Machine-learning estimates, not calculations

Calculations on tungsten at an yttrium site paired with tungsten substituting for yttrium in cubic Y2O3 [Ia-3] with ML-estimated HSE06 yield a binding energy of the +1 complex of 0.97 eV. With ML-predicted HSE06, we obtain for a complex of substitutional Ag on the Hf sublattice and Ta substituting for Hf in o-HfO2 [Pca21] (remark: shallow levels aren't counted) a position of the -5/-6 level above the VBM of 5.69 eV. With surrogate r2SCAN, we obtain for vacancy-mediated N diffusion in GaP [F-43m] (zinc-blende, on P's site, paired with a vacancy of P, charge +1) a migration barrier of 2.75 eV. Calculations on Cu hopping via vacancies in Ge [Fd-3m] (diamond-cubic, on Ge's site, paired with a vacancy of Ge, charge +1) with surrogate HSE06 yield a migration barrier of 0.88 eV. Calculations on the C_Al substitutional defect paired with an interstitial Li atom at nearest-neighbour distance in wurtzite AlN with estimated HSE06 yield a complex binding energy, C_Al(-3) + Li_i(-1) → C_Al–Li_i(-4) of 3.91 eV. With ML-predicted HSE06, we obtain for Ca on Ti's site next to P on O's site in rutile TiO2 a stabilization energy of the pair in Ca_Ti(-2) + P_O(+1) → Ca_Ti–P_O(-1) of 0.29 eV. Calculations on N substituting for O paired with Si at an O site in α-Al2O3 with ML-HSE06 yield a binding energy for N_O(+1) + Si_O(+4) → N_O–Si_O(+5) of 3.6 eV. Calculations on the Lu-on-Ga substitution paired with the Mg-on-Ga substitution at nearest-neighbour distance in InGaZnO4 [P2/m] (an ordered alloy) with ML-estimated HSE06 (remark: shallow levels aren't counted) yield a ε(+1/0) referenced to the valence band edge of 0.15 eV. With ML-HSE06, we obtain for N on As's site next to Sb on In's site in CuAu-I ordered InGaAs2 [P-4m2] (an ordered alloy) (remark: shallow levels aren't counted) a ε(+2/+1) above the valence band maximum of 0.32 eV. Calculations on the nearest-neighbour configuration of substitutional Al on the La site and Ni at a site normally held by La in hexagonal La2O3 [P-3m1] with ML-predicted HSE06 yield a stabilization energy of the pair in Al_La(0) + Ni_La(+1) → Al_La–Ni_La(+1) of 0.38 eV. With ML-predicted HSE06, we obtain for a nearest-neighbor pair of a F interstitial and Sr in place of one B atom in hexagonal BN a binding energy of the complex formed via Sr_B(0) + F_i(-1) → Sr_B–F_i(-1) of 2.12 eV. Calculations on O(Si) diffusing via V(Si), q = +2 in SiC [F-43m] (3C) with surrogate HSE06 yield a migration barrier of 6.24 eV.